Estimated by a model fitted to DFT

film of BaZrO3(110) (Pm-3m) on Rb2P3(111) (Fmmm) by ML-estimated r2SCAN+rVV10 → work of separation 0.68 J/m²